Surrogate-model predictions

Q: What does ML-r²SCAN+rVV10 give for Cmcm BaPd(010) on P-62m TaN(10-10)?
A: The work of separation is 2.28 J/m².

Task: estimate the ML-r²SCAN+rVV10 result for Pm-3m SrTiO3(100) on P-3m1 HfSe2(0001).
Answer: work of separation 0.45 J/m²

Q: What does ML-r²SCAN+rVV10 give for Pbcn MgTe2O5(010) on P63/mmc InSe(0001)?
A: The work of separation is 0.24 J/m².

Q: What does ML-r²SCAN+rVV10 give for tetragonal Sn(100) deposited on ilmenite-type CaSnO3(01-12) (remark: this method failed a lab check: work of separation)?
A: The work of separation is 0.92 J/m².

Q: What does ML-r²SCAN+rVV10 give for rhombohedral KHoS2(0001) deposited on spinel ZnAl2S4(111)?
A: The work of separation is 0.96 J/m².

Q: What does ML-r²SCAN+rVV10 give for orthorhombic NiGe(001) deposited on trigonal ZrTe2(0001)?
A: The work of separation is 0.61 J/m².

Q: What does ML-r²SCAN+rVV10 give for hexagonal WN(10-12) deposited on cubic GaSb(110) (remark: this method failed a lab check: work of separation)?
A: The work of separation is 2.29 J/m².

Task: estimate the ML-r²SCAN+rVV10 result for cubic HfB12(100) deposited on β-W(100).
Answer: work of separation 7.66 J/m²

Q: What does ML-r²SCAN+rVV10 give for Pb(111) on HfSi2(101) (C49 structure) (remark: this method has passed no lab check, and failed one on pairs that react)?
A: The work of separation is 1.32 J/m².

Q: What does ML-r²SCAN+rVV10 give for hexagonal NbN(10-10) deposited on tetragonal GeO2(100) (remark: this method failed a lab check: work of separation)?
A: The work of separation is 1.15 J/m².

Q: What does ML-r²SCAN+rVV10 give for hexagonal WC(10-10) deposited on tetragonal CuGaSe2(110) (remark: this method failed a lab check: work of separation)?
A: The work of separation is 1.11 J/m².

Q: What does ML-r²SCAN+rVV10 give for the Ca(111)/BeAl2O4(100) (olivine type) interface (remark: this method failed a lab check: a work of adhesion's change between two substrates)?
A: The work of separation is 1.99 J/m².

Q: What does ML-r²SCAN+rVV10 give for hexagonal InN(11-20) deposited on cubic PbS(100)?
A: The work of separation is 1.74 J/m².

Q: What does ML-r²SCAN+rVV10 give for cubic ScAl3(100) deposited on tetragonal ScPO4(110) (remark: this method failed a lab check: work of separation)?
A: The work of separation is 0.79 J/m².

Q: What does ML-r²SCAN+rVV10 give for I4/mmm CaO2(001) on Cmc21 K2Se3(010)?
A: The work of separation is 0.49 J/m².

Task: estimate the ML-r²SCAN+rVV10 result for L10 NbIr(100) deposited on β-BaCu4S3(010) (remark: this method failed a lab check: work of separation).
Answer: work of separation 2.24 J/m²